Estimates, from a fitted model

# ML-estimated Debye temperature [K]; ML-estimated hardness [GPa]; ML-estimated total thermal conductivity [W/(m K)]; ML-estimated Young's modulus [gigapascals]
BaCdCu2 = 179 1.96 26 44.6
Ba2YbNbS6 = 251 2.99 0.9 73
DyNi3P = 348 6.4 12 181
MnO0.94N0.06 = 496 5.01 5.6 146
TbCuGa = 309 5.0 18 123
MgNb2C = 476 4.85 29 216
TiNi2B2C = 568 12.9 24 264
P4/mnc Ce2Re3B5 = 358 18.2 8 265
Ti0.2V2.8Si = 515 12.2 12 226
MnAl2As2CO10 = 429 5.2 2.4 84
Eu4Pt3Si = 171 3.07 4.8 72
SrY2NiS5 = 305 3.67 1.6 90
Nb3Rh0.06Au0.94 = 265 6.0 9 200
Ca3NiRhO6 = 423 8.4 2.8 148
LaNiCo2 = 235 4.34 13 82
Im-3m Nb0.9Sc0.1 = 262 1.95 25 90
CdHf4Pd = 245 3.39 20 145
Fm-3m AlCu2V = 358 3.94 22 151
Ba2LiSi2Tl = 218 2.77 1.1 59
EuFe10Mo2 = 372 7.3 7.8 194
CaCo2In9 = 215 2.52 26 81
Eu4Mn2Ag3As3P2 = 223 3.31 1.5 89
GdNiGa2 = 303 4.29 17 123
Pnma EuAl2Pt = 261 4.95 16 109